A fitted model's guesses for known or invented materials.

According to ML-r2SCAN+rVV10, Ra₂SeS in Pmn2₁ has an electron effective mass along the c axis of 0.43 mₑ. According to ML-r²SCAN, Ce₃AgSiS₇ in P6₃ (at 300 K) has a percentage contribution of four-phonon processes to the scattering of heat-carrying phonons of 5.55. At the ML-r²SCAN level, Fe14RhSi in Cmmm shows a maximum magnetic moment on an individual atom of 2.94 μB. According to ML-r²SCAN, Ta₄ReAu₂ in I4/mmm has a total density of states (TDOS) at EF of 0.65 per eV per atom. At the ML-r²SCAN level, Ta₂Ti₅Nb₂Pt₄Rh in P4/mmm shows a CIELAB lightness L* of 82.4. According to ML-r²SCAN, BZr₄Pt₈ in F4̄3m has a reflectivity at 550 nm of 50.0 %. At the ML-r²SCAN level, ThSnO₄ in I4₁/amd shows a Debye temperature θD of 355 K. At the ML-r2SCAN+rVV10 level, InGe2BiSe4Br2 in P-1 shows an energy of cohesion of 3.19 eV atom⁻¹. At the ML-r²SCAN level, Na2LaAcTe4 in P2/m shows an energy of cohesion of 4.01 eV atom⁻¹. At the ML-r²SCAN level, Fe₅Sn₄Ga in P4/mmm shows a solar absorptance of an opaque sample of 41.0 %. According to ML-r2SCAN shifted to the HSE06 gap, cadmium hydroxyfluoride in P2₁2₁2₁ has a refractive index extrapolated to infinite wavelength of 1.67. According to ML-r2SCAN+rVV10, BaSr₅As₄ in C2/m has a ν of 0.281.